Values estimated by a neural network for known or invented materials (not calculations):

[ML-PBEsol+U] CoTiSc3Zr3S12 (R-3m) (remark: without LO-TO splitting): ω_max(Γ) = 365 1/cm
[ML-r2SCAN+rVV10] ScSe (100)/CaO (100) (remark: this method failed a lab check): ideal work of separation = 0.56 J/m²